Machine-learning estimates, not calculations

Q: What does ML-predicted r²SCAN+rVV10 give for Fm-3m LaMg3(100) on Fm-3m Pd(110)?
A: The work per unit area to separate the interface into two free surfaces is 4.38 J/m2.

Task: estimate the ML-predicted r²SCAN+rVV10 result for RbTbSe2(11-20) [R-3m] on CaS(100) [Fm-3m].
Answer: work per unit area to separate the interface into two free surfaces 0.55 J/m2

Task: estimate the ML-predicted r²SCAN+rVV10 result for TiAl(001) [P4/mmm] on MgMoN2(10-12) [P63/mmc] (remark: this method failed a lab check: work of separation).
Answer: work per unit area to separate the interface into two free surfaces 5.33 J/m2

Task: estimate the ML-predicted r²SCAN+rVV10 result for Al(111) on LiGaO2(010) (β-NaFeO2 structure) (remark: this method failed a lab check: a work of adhesion's change between two substrates).
Answer: reversible work per unit area to separate the interface into two free surfaces 1.53 J/m2

Task: estimate the ML-predicted r²SCAN+rVV10 result for K2PtS2(001) [Immm] on K2SnCl6(100) [Fm-3m].
Answer: work per unit area to separate the interface into two free surfaces 0.41 J/m2

Q: What does ML-predicted r²SCAN+rVV10 give for NbIr(110) [P4/mmm] on Au(110) [Fm-3m]?
A: The work per unit area to separate the interface into two free surfaces is 3.36 J/m2.

Task: estimate the ML-predicted r²SCAN+rVV10 result for Pnma Ni2Si(101) on Fm-3m Pb(111).
Answer: work per unit area to separate the interface into two free surfaces 2.08 J/m2

Task: estimate the ML-predicted r²SCAN+rVV10 result for P42/mnm RuO2(110) on P6/mmm TiB2(10-12).
Answer: work per unit area to separate the interface into two free surfaces 5.09 J/m2

Task: estimate the ML-predicted r²SCAN+rVV10 result for La(001) on N-ended TaN(0001) (tungsten carbide structure) (remark: this method has passed no lab check, and failed one on pairs that react).
Answer: reversible work per unit area to separate the interface into two free surfaces 5.28 J/m2

Task: estimate the ML-predicted r²SCAN+rVV10 result for FeNi(100) [P4/mmm] on BaTiO3(110) [P4mm] (remark: this method failed a lab check: work of separation).
Answer: work per unit area to separate the interface into two free surfaces 1.53 J/m2

Q: What does ML-predicted r²SCAN+rVV10 give for Ti2C(100) [Fd-3m] on VH2(110) [Fm-3m]?
A: The work per unit area to separate the interface into two free surfaces is 3.77 J/m2.

Task: estimate the ML-predicted r²SCAN+rVV10 result for Ru7B3(0001) [P63mc] on CaH2(100) [Pnma] (remark: this method failed a lab check: work of separation).
Answer: work per unit area to separate the interface into two free surfaces 2.79 J/m2

Task: estimate the ML-predicted r²SCAN+rVV10 result for Cu3Sn(001) [Pmmn] on ScRh3(100) [Pm-3m].
Answer: work per unit area to separate the interface into two free surfaces 3.6 J/m2

Task: estimate the ML-predicted r²SCAN+rVV10 result for Co2Si(001) [Pnma] on W5Si3(101) [I4/mcm].
Answer: work per unit area to separate the interface into two free surfaces 4.23 J/m2

Task: estimate the ML-predicted r²SCAN+rVV10 result for Nd(0001) [P63/mmc] on Zr2Ni(101) [I4/mcm].
Answer: work per unit area to separate the interface into two free surfaces 2.66 J/m2

Q: What does ML-predicted r²SCAN+rVV10 give for Pmmn Ag3Sn(100) on Fm-3m Tl2PtCl6(111) (remark: this method failed a lab check: work of separation)?
A: The work per unit area to separate the interface into two free surfaces is 0.61 J/m2.

Q: What does ML-predicted r²SCAN+rVV10 give for Al(111) [Fm-3m] on Y5Ge3(0001) [P63/mcm]?
A: The work per unit area to separate the interface into two free surfaces is 1.93 J/m2.

Task: estimate the ML-predicted r²SCAN+rVV10 result for Nb5Si3(100) [I4/mcm] on Fe2O3(10-11) [R-3c] (remark: this method failed a lab check: work of separation).
Answer: work per unit area to separate the interface into two free surfaces 3.54 J/m2

Q: What does ML-predicted r²SCAN+rVV10 give for P-4m2 Ga2AsP(100) [zincblende (110)] on Fm-3m KF(100)?
A: The work per unit area to separate the interface into two free surfaces is 0.24 J/m2.

Q: What does ML-predicted r²SCAN+rVV10 give for CsBr(110) [Pm-3m] on InVO4(010) [Cmcm]?
A: The work per unit area to separate the interface into two free surfaces is 0.49 J/m2.

Task: estimate the ML-predicted r²SCAN+rVV10 result for CuPd(110) deposited on corundum-type In2O3(0001) (remark: this method failed a lab check: a work of adhesion's change between two substrates).
Answer: reversible work per unit area to separate the interface into two free surfaces 1.58 J/m2

Q: What does ML-predicted r²SCAN+rVV10 give for Gd2BiO2(101) [I4/mmm] on V(110) [Im-3m]?
A: The work per unit area to separate the interface into two free surfaces is 2.66 J/m2.

Q: What does ML-predicted r²SCAN+rVV10 give for Ru7B3(11-20) [P63mc] on RbHoSe2(10-14) [R-3m] (remark: this method failed a lab check: work of separation)?
A: The work per unit area to separate the interface into two free surfaces is 1.54 J/m2.

Q: What does ML-predicted r²SCAN+rVV10 give for PrPt2(110) [Fd-3m] on V3B2(100) [P4/mbm]?
A: The work per unit area to separate the interface into two free surfaces is 4.15 J/m2.

Task: estimate the ML-predicted r²SCAN+rVV10 result for Cmc21 Si2N2O(010) on R-3c CaCO3(0001).
Answer: work per unit area to separate the interface into two free surfaces 1.65 J/m2

Task: estimate the ML-predicted r²SCAN+rVV10 result for KBrO3(11-20) [R3m] on As2SO6(001) [P21212].
Answer: work per unit area to separate the interface into two free surfaces 0.28 J/m2

Task: estimate the ML-predicted r²SCAN+rVV10 result for TiN(100) [Fm-3m] on Fe3Al(100) [Fm-3m].
Answer: work per unit area to separate the interface into two free surfaces 4.1 J/m2

Task: estimate the ML-predicted r²SCAN+rVV10 result for BaO(100) [Fm-3m] on Mg3Sb2(0001) [P-3m1].
Answer: work per unit area to separate the interface into two free surfaces 1.16 J/m2

Task: estimate the ML-predicted r²SCAN+rVV10 result for Be(0001) [P63/mmc] on HfIr3(100) [Pm-3m].
Answer: work per unit area to separate the interface into two free surfaces 5.39 J/m2

Task: estimate the ML-predicted r²SCAN+rVV10 result for CaZn2As2(10-11) [P-3m1] on CuBr(100) [F-43m].
Answer: work per unit area to separate the interface into two free surfaces 0.64 J/m2

Q: What does ML-predicted r²SCAN+rVV10 give for ZrTe(11-20) [P-6m2] on PdCoO2(0001) [R-3m]?
A: The work per unit area to separate the interface into two free surfaces is 3.75 J/m2.

Q: What does ML-predicted r²SCAN+rVV10 give for Ti3AlC2(0001) [P63/mmc] on InP(111)A [F-43m] (remark: this method failed a lab check: work of separation)?
A: The work per unit area to separate the interface into two free surfaces is 3.33 J/m2.